Surrogate-model predictions

Task: estimate the ML-predicted hybrid DFT (HSE06) result for As on O's site next to F on O's site in alpha-quartz SiO2 in P3221.
Answer: binding energy (positive if they attract) (As_O(-1) + F_O(-1) → As_O–F_O(-2)) 0.18 eV